Crystal, Method, Remark, Work of separation [J m-2]
NiAl(110)/Hf-terminated orthorhombic perovskite-structured SrHfO3(101) interface, ML-r²SCAN+rVV10, this method failed a lab check, 1.50
Al(001) on MgCO3(10−14) (calcite structure), ML-r²SCAN+rVV10, this method failed a lab check, 0.33
Pd(001)/rock salt-structured TiC(001) interface, ML-r²SCAN+rVV10, this method failed a lab check, 3.29
Ti(0001)/monoclinic tungsten trioxide-structured WO3(010) interface, ML-r²SCAN+rVV10, this method failed a lab check, 4.01
AgMg(110) on LaB6(111) (calcium hexaboride structure), ML-r²SCAN+rVV10, this method failed a lab check, 1.37
Au(001)/anti-CdI2-structured Ta2C(0001) interface, ML-r²SCAN+rVV10, this method failed a lab check, 4.32
Be(0001) on Mo2C(101) (ζ-Fe2N structure), ML-r²SCAN+rVV10, this method failed a lab check, 3.51
TiN(001) on NiSi(011) (MnP structure), ML-r²SCAN+rVV10, this method failed a lab check, 1.67
Cu3Au(111) on MoB(110) (α-MoB structure), ML-r²SCAN+rVV10, this method failed a lab check, 3.10
Na(110)/fluorite-structured PbF2(111) interface, ML-r²SCAN+rVV10, this method failed a lab check, 0.60
Be(0001) on ThO2(110) (fluorite structure), ML-r²SCAN+rVV10, this method failed a lab check, 1.02
Fe(110)/Ti-terminated 211 MAX-structured Ti2SC(0001) interface, ML-r²SCAN+rVV10, this method failed a lab check, 4.59
Au(001) on MoN(0001) (δ-MoN structure), ML-r²SCAN+rVV10, this method failed a lab check, 1.93
Sb(0001)/Hf-terminated orthorhombic perovskite-structured SrHfO3(010) interface, ML-r²SCAN+rVV10, this method failed a lab check, 0.43
CoAl(110)/ZrO2(100) (polar orthorhombic hafnia type) interface, ML-r²SCAN+rVV10, this method failed a lab check, 1.58
AgMg(110)/ZrO2(001) (tetragonal zirconia type) interface, ML-r²SCAN+rVV10, this method failed a lab check, 1.14